Estimates, from a fitted model

Columns: ML-estimated elastic constant c44 [GPa]; ML-estimated formation energy [eV per atom]
Zr$_{0.3}$Ce$_{0.7}$W$_{2}$O$_{8}$: 31.9, -2.63
Li$_{0.7}$Ni$_{0.3}$: 21.6, -0.01
PbMg$_{0.43}$Ta$_{0.57}$O$_{3}$: 80, -2.34
F: 1.66, -0.22
Tl3PS3: 7.7, -0.39
La$_{21}$Ru$_{8}$Sn$_{7}$C$_{12}$: 32.9, -0.59
GaPd4Nd: 48.2, -0.78
KCl$_{0.62}$Br$_{0.38}$: 6.2, -2.18
Fe$_{0.72}$Ni$_{0.28}$: 102, -0.01
FeMnS: 59, -0.58
ZnS$_{0.9}$O$_{0.1}$: 33.0, -1.08
MoCl$_{6}$: 7.0, -0.88
Al$_{0.69}$Sc$_{0.31}$N: 110, -1.73
Sn8Cu4Ce: 38.5, -0.25
KRbBr$_{2}$: 4.41, -2.03
Al$_{0.94}$In$_{0.06}$: 27.8, -0.02
Al$_{0.8}$Co$_{6.32}$W$_{0.44}$Nb$_{0.44}$: 127, -0.12
Ru$_{0.92}$Ni$_{0.08}$: 173, 0.03
Hf$_{4.6}$Zr$_{0.4}$Ge$_{3}$: 84, -0.78
V$_{0.95}$Pd$_{0.05}$: 39.1, -0.06
holmium thiophosphate: 23.0, -1.21
Ho2Te2O7: 38.0, -2.47
Ti$_{9}$Ir$_{3}$Ru: 68, -0.65
CsMgBr3: 3.74, -2.00
Tl$_{3}$SbTe$_{3}$: 9.1, -0.24
LuSiNi2B2: 84, -0.61
Zn$_{0.74}$Fe$_{0.1746}$Ho$_{0.0054}$Mg$_{0.08}$Al$_{1.99}$O$_{4}$: 142, -3.06
Sr3HAu4F17: 16.7, -2.27
Ga$_{12}$W: 37.1, -0.08
Cd$_{3}$Se$_{2}$Br$_{2}$: 12.5, -0.84
MgW$_{6}$O$_{13}$: 86, -2.09